ML-DFT-r2SCAN gives the (10-1) surface of Rb4GeSiO6 (space group Cm) an IP of 3.54 eV.

ML-r2SCAN+rVV10 gives the (121) surface of K6Ho3Sn3P7W (space group P-4) (remark: 4f levels left out) an IP of 3.01 eV.

ML-r2SCAN+rVV10 predicts that a (11-20)-oriented Cd2SeS surface (space group R3m, #160) has an IP of 6.08 eV.

ML-r2SCAN+rVV10 predicts that a (001)-oriented AgMgCdInSe4 surface (space group Pc, #7) has an IP of 6.02 eV.

ML-DFT-r2SCAN gives a (100)-oriented RbCaCd2HgAuS5 surface (space group P-1, #2) an IP of 5.25 eV.

ML-DFT-r2SCAN gives a (101)-oriented tetragonal TmAgTe2 surface (remark: 4f levels left out) an IP of 5.25 eV.

ML-DFT-r2SCAN gives a (101)-oriented AgGaSi2P4 surface (space group I-4, #82) an IP of 5.43 eV.

ML-DFT-r2SCAN gives a (100)-oriented Cu2RhTiTaO8 surface (space group C2, #5) an IP of 5.72 eV.

ML-DFT-r2SCAN predicts that a (011)-oriented Ca3SiTe5 surface (space group Pnma, #62) has an IP of 4.82 eV.

ML-DFT-r2SCAN gives a (110)-oriented Sr2PtN2 surface (space group I4/mmm, #139) an IP of 3.24 eV.

ML-r2SCAN+rVV10 predicts that a (0001)-oriented LiSbO2 surface (space group P6_3/mmc, #194) has an IP of 5.07 eV.

ML-DFT-r2SCAN predicts that the (101) surface of Zn2Ge2As3Sb (space group C2) has an IP of 4.95 eV.

ML-r2SCAN+rVV10 gives the (100) surface of AcAlS3 (space group Pnma) an IP of 6.22 eV.

ML-DFT-r2SCAN gives a (010)-oriented SnN2O7 surface (space group Fdd2, #43) an IP of 8.59 eV.

ML-r2SCAN+rVV10 predicts that the (010) surface of Na2PrPbAuS4 (space group C2/m) (remark: 4f levels left out) has an IP of 4.67 eV.

ML-DFT-PBEsol gives a (103)-oriented surface of HfO2 (hafnia) (space group P4mm, #99) an IP of 6.90 eV.